ML-r²SCAN shifted to the HSE06 gap+SOC predicts that Cs5LiPoO2 (P4/mmm, no. 123) has an estimated onset above band gap of 0.466 eV.
ML-r²SCAN shifted to the HSE06 gap predicts that YNbRh2Bi2 (Pmn21, no. 31) has an estimated onset above band gap of 0.458 eV.
ML-r²SCAN shifted to the HSE06 gap predicts that BaNaH2N3O11 (P-1) has an estimated onset above band gap of 0.153 eV.
ML-r²SCAN+U shifted to the HSE06 gap predicts that MgZn3Pt4F24 (P-31c, no. 163) has an estimated onset above band gap of 0.146 eV.